Estimated by a model fitted to DFT

Calculations on Zr (10-10)/RuAs<sub>2</sub> (001) with ML-estimated r2SCAN+rVV10 (remark: this method failed a lab check: work of separation) yield a work per unit area to separate the interface into two free surfaces of 4.26 J m-2. With ML-estimated r2SCAN+rVV10, we obtain for Ti (0001) in contact with ZrO<sub>2</sub> (101) (tetragonal zirconia structure) (remark: this method failed a lab check: a work of adhesion's change between two substrates) a reversible work per unit area to separate the interface into two free surfaces of 2.89 J m-2. Calculations on AlInAs<sub>2</sub> (112) [zincblende (110)]/CuInSe<sub>2</sub> (110) with ML-estimated r2SCAN+rVV10 yield a work per unit area to separate the interface into two free surfaces of 1.34 J m-2. With ML-estimated r2SCAN+rVV10, we obtain for TaNi<sub>3</sub> (001)/Cu<sub>3</sub>Al (021) a work per unit area to separate the interface into two free surfaces of 4.35 J m-2. Calculations on Mo<sub>2</sub>B (101)/HfMo<sub>2</sub> (100) with ML-estimated r2SCAN+rVV10 yield a work per unit area to separate the interface into two free surfaces of 5.05 J m-2. Calculations on K<sub>2</sub>PtS<sub>2</sub> (011)/CuRhO<sub>2</sub> (11-20) with ML-estimated r2SCAN+rVV10 yield a work per unit area to separate the interface into two free surfaces of 1.07 J m-2. With ML-estimated r2SCAN+rVV10, we obtain for LaRh (010)/BP (100) (remark: this method failed a lab check: work of separation) a work per unit area to separate the interface into two free surfaces of 2.74 J m-2. Calculations on Hf<sub>3</sub>Ge<sub>2</sub> (110)/AlGaN<sub>2</sub> (100) [wurtzite (11-20)] with ML-estimated r2SCAN+rVV10 (remark: this method failed a lab check: work of separation) yield a work per unit area to separate the interface into two free surfaces of 2.7 J m-2. Calculations on As<sub>2</sub>O<sub>5</sub> (100)/TmOI (001) with ML-estimated r2SCAN+rVV10 yield a work per unit area to separate the interface into two free surfaces of 0.28 J m-2. With ML-estimated r2SCAN+rVV10, we obtain for Fd-3m YIr2(111) on P-6m2 WC(10-10) a work per unit area to separate the interface into two free surfaces of 4.04 J m-2. With ML-estimated r2SCAN+rVV10, we obtain for AlGaN<sub>2</sub> (100) [wurtzite (11-20)]/ZnO (10-10) a work per unit area to separate the interface into two free surfaces of 2.13 J m-2. Calculations on Cmme Pb2OClF(111) on R-3m NaScO2(10-14) with ML-estimated r2SCAN+rVV10 yield a work per unit area to separate the interface into two free surfaces of 0.74 J m-2. With ML-estimated r2SCAN+rVV10, we obtain for Y<sub>5</sub>Si<sub>3</sub> (0001)/RuGa<sub>2</sub> (010) (remark: this method failed a lab check: work of separation) a work per unit area to separate the interface into two free surfaces of 3.25 J m-2. With ML-estimated r2SCAN+rVV10, we obtain for P63/mmc Ti3AlC2(0001) on R-3m KSmS2(0001) (remark: this method failed a lab check: work of separation) a work per unit area to separate the interface into two free surfaces of 0.37 J m-2. With ML-estimated r2SCAN+rVV10, we obtain for Ba<sub>2</sub>ZnBi<sub>2</sub> (010)/CaSO<sub>4</sub> (010) a work per unit area to separate the interface into two free surfaces of 0.63 J m-2. With ML-estimated r2SCAN+rVV10, we obtain for Ti<sub>5</sub>Si<sub>4</sub> (101)/Ti<sub>5</sub>Se<sub>4</sub> (110) a work per unit area to separate the interface into two free surfaces of 1.63 J m-2.